Machine-learning estimates, not calculations

We ran ML-r2SCAN+rVV10 on the c-BN(100)/β-NaN3(01-12) interface and found that its interface separation energy is 1.21 J m⁻².